The tabulated ML-estimated shear modulus of B2Se is 93 GPa.